# ML estimates for known or invented materials

Calculations on melt-quenched amorphous AsTeSe (atomic ratio As:Te:Se = 32:64:4) with ML-r²SCAN+D3 (remark: a learned potential made the glass) yield a formation energy of 0.1 eV/atom.